A fitted model's guesses (not calculations)

[ML-r2SCAN] Zr4MoAl3 (P4/mmm): interband ε_2 at 1.5 eV = 31.2
[ML-r2SCAN] GeCoAl6 (P3m1): interband ε_2 at 1.5 eV = 40.6
[ML-r2SCAN] MoCoIr2 (Ama2, #40): interband ε_2 at 1.5 eV = 47.6
[ML-r2SCAN] Hf6NbSn2 (P-62m, #189): interband ε_2 at 1.5 eV = 29.7